Q: What does ML-r2SCAN+rVV10 with HSE06 band edges give for the CoGa₃ (001) [P4₂/mnm]/BaTiO₃ (100) [Amm2] contact (remark: this method failed a lab check)?
A: The electron barrier height is 0.3 eV.

Q: What does ML-r2SCAN+rVV10 with HSE06 band edges give for Imm2 Cu2SnTe3(010) on Imma Ca3GeO(001) (remark: this method failed a lab check)?
A: The electron barrier height is 0.8 eV.

Q: What does ML-r2SCAN+rVV10 with HSE06 band edges give for the WP₂ (111) [Cmc2₁]/Rb₂HgO₂ (001) [I4/mmm] contact (remark: this method failed a lab check)?
A: The electron barrier height is 2.6 eV.

Task: estimate the ML-r2SCAN+rVV10 with HSE06 band edges result for P63/mmc Mg(0001) on Im-3 CoSb3(110) (remark: this method failed a lab check).
Answer: electron barrier height 0.7 eV